Estimates for ideal, clean interfaces

Q: What does ML-r2SCAN+rVV10 give for Fm-3m BaO(100) on Fm-3m MgS(100)?
A: The separation work is 0.4 J/m^2.

Task: estimate the ML-r2SCAN+rVV10 result for Fm$\bar{3}$m ZrC (100) on a Cmcm Ta$_{3}$N$_{5}$ (110) substrate (remark: this method failed a lab check: work of separation).
Answer: separation work 1.63 J/m^2

Q: What does ML-r2SCAN+rVV10 give for P4132 Ta3Al2C(100) on P213 RuGe(100) (remark: this method failed a lab check: work of separation)?
A: The separation work is 4.16 J/m^2.

Q: What does ML-r2SCAN+rVV10 give for P6$_{3}$/mmc Ti$_{2}$GaN (0001) on an I4/mmm Sr$_{2}$ZnN$_{2}$ (001) substrate (remark: this method failed a lab check: work of separation)?
A: The separation work is 0.93 J/m^2.

Task: estimate the ML-r2SCAN+rVV10 result for P6/mmm YSi2(11-20) on I4/mmm TiH2(101).
Answer: separation work 1.5 J/m^2

Task: estimate the ML-r2SCAN+rVV10 result for Pmc2$_{1}$ ScAlN$_{2}$ (110) [wurtzite (10-10)] on a Pnma BaBr$_{2}$ (100) substrate.
Answer: separation work 0.73 J/m^2

Q: What does ML-r2SCAN+rVV10 give for W(110) on Mo-ended Mo3Si(001) (A15 structure) (remark: this method has passed no lab check, and failed one on pairs that react)?
A: The ideal work of separation (W$_{sep}$) is 4.49 J/m^2.

Task: estimate the ML-r2SCAN+rVV10 result for R-3c NdAlO3(10-14) on F-43m ZnTe(110).
Answer: separation work 0.65 J/m^2

Q: What does ML-r2SCAN+rVV10 give for Fm$\bar{3}$m Pd (110) on a Pm$\bar{3}$m Ti$_{3}$AlC (110) substrate?
A: The separation work is 5.28 J/m^2.

Q: What does ML-r2SCAN+rVV10 give for P6/mmm TiB2(0001) on I4/mmm MoSi2(110)?
A: The separation work is 5.18 J/m^2.

Q: What does ML-r2SCAN+rVV10 give for I4/mmm TaNi$_{2}$ (001) on a P$\bar{3}$1m CdAs$_{2}$O$_{6}$ (10$\bar{1}$0) substrate (remark: this method failed a lab check: work of separation)?
A: The separation work is 3.17 J/m^2.

Task: estimate the ML-r2SCAN+rVV10 result for Pnnm InS (100) on a F$\bar{4}$3m AlAs (110) substrate.
Answer: separation work 0.99 J/m^2

Q: What does ML-r2SCAN+rVV10 give for P4$_{1}$32 Nb$_{3}$Al$_{2}$C (100) on a Fm$\bar{3}$m BaS (100) substrate (remark: this method failed a lab check: work of separation)?
A: The separation work is 1.06 J/m^2.

Q: What does ML-r2SCAN+rVV10 give for Pnma Fe$_{3}$C (110) on a Pm$\bar{3}$m VRh$_{3}$ (111) substrate?
A: The separation work is 4.6 J/m^2.

Q: What does ML-r2SCAN+rVV10 give for Cmce CoGe$_{2}$ (201) on a Fm$\bar{3}$m Rh$_{2}$P (110) substrate?
A: The separation work is 2.88 J/m^2.

Q: What does ML-r2SCAN+rVV10 give for I$\bar{4}$3d Y$_{2}$C$_{3}$ (100) on a Fm$\bar{3}$m Co$_{2}$FeAl (100) substrate?
A: The separation work is 3.46 J/m^2.